Surrogate-model predictions

Q: What does ML-estimated DFT-HSE06 give for the As–Mo complex (As(In)–Mo(In)) in bixbyite diindium trioxide (Ia-3)?
A: The E_b for (As(In)–Mo(In))^{+} from As(In)^{0} + Mo(In)^{+} (> 0 is attractive) is 0.43 eV.

Task: estimate the ML-DFT-HSE06 result for Ca on Zr's site next to Si on Zr's site in HfZrO4 (Pc) (an ordered alloy).
Answer: E_b for (Ca(Zr)–Si(Zr))^{4-} from Ca(Zr)^{2-} + Si(Zr)^{2-} (> 0 is attractive) -0.22 eV

Q: What does ML-DFT-HSE06 give for S on C's site next to Zn on C's site in C (Fd-3m)?
A: The E_b for Fermi energy at mid-gap (> 0 is attractive) is 5.3 eV.

Q: What does ML-estimated DFT-HSE06 give for the Be–In complex (Be(Ga)–In(Ga)) in cubic gallium monoarsenide?
A: The E_b for neutral defects (> 0 is attractive) is 0.02 eV.

Task: estimate the ML-DFT-HSE06 result for the La–S complex (La(Hf)–S(O)) in HfO2 (hafnium(IV) oxide) (Pca2_1).
Answer: E_b for (La(Hf)–S(O))^{-} from La(Hf)^{-} + S(O)^{0} (> 0 is attractive) 0.25 eV

Q: What does ML-predicted DFT-HSE06 give for the As–Cl complex (As(C)–Cl(C)) in 3C-carborundum?
A: The E_b for (As(C)–Cl(C))^{+} from As(C)^{+} + Cl(C)^{+} + e⁻ (> 0 is attractive) is -0.19 eV.

Q: What does ML-DFT-HSE06 give for the Ca–Sb complex (Ca(Zn)–Sb(In)) in InGaZnO4 (indium gallium zinc oxide) (P2/m) (compositionally ordered alloy)?
A: The E_b for Fermi energy at mid-gap (> 0 is attractive) is 0.07 eV.

Task: estimate the estimated DFT-HSE06 result for Ge on Si's site next to interstitial Mn in β-Si3N4 (P63/m).
Answer: E_b for neutral defects (> 0 is attractive) 0.33 eV

Task: estimate the ML-estimated DFT-HSE06 result for the Mg–S complex (Mg(In)–S(As)) in CuAu-I ordered In0.5Ga0.5As (P-4m2) (compositionally ordered alloy).
Answer: E_b for neutral defects (> 0 is attractive) 1.18 eV

Q: What does surrogate DFT-HSE06 give for the C–Co complex (C(N)–Co(i)) in 2H-aluminium nitride?
A: The E_b for neutral defects (> 0 is attractive) is 4.11 eV.

Q: What does estimated DFT-HSE06 give for the Ge–Mg complex (Ge(Si)–Mg(Si)) in diamond cubic elemental silicon (Fd-3m)?
A: The E_b for (Ge(Si)–Mg(Si))^{2-} from Ge(Si)^{0} + Mg(Si)^{2-} (> 0 is attractive) is 0.06 eV.

Q: What does ML-predicted DFT-HSE06 give for the Ag–Zr complex (Ag(La)–Zr(La)) in hexagonal lanthanum sesquioxide (P-3m1)?
A: The E_b for Fermi energy at mid-gap (> 0 is attractive) is 0.53 eV.

Task: estimate the ML-predicted DFT-HSE06 result for the Be–Na complex (Be(Ga)–Na(Ga)) in beta-gallium sesquioxide (C2/m).
Answer: E_b for (Be(Ga)–Na(Ga))^{2-} from Be(Ga)^{-} + Na(Ga)^{-} (> 0 is attractive) 0.35 eV

Task: estimate the estimated DFT-HSE06 result for the K–Si complex (K(Be)–Si(O)) in wurtzite beryllium monoxide.
Answer: E_b for (K(Be)–Si(O))^{-} from K(Be)^{-} + Si(O)^{0} (> 0 is attractive) 2.14 eV

Task: estimate the surrogate DFT-HSE06 result for the N–Re complex (N(P)–Re(In)) in ZB indium monophosphide.
Answer: E_b for (N(P)–Re(In))^{+} from N(P)^{0} + Re(In)^{+} (> 0 is attractive) 0.13 eV

Task: estimate the ML-estimated DFT-HSE06 result for the Hf–vacancy complex (Hf(Si)–Va(Si)) in zinc blende Si0.5Ge0.5 (compositionally ordered alloy).
Answer: E_b for (Hf(Si)–Va(Si))^{-} from Hf(Si)^{0} + Va(Si)^{-} (> 0 is attractive) 0.38 eV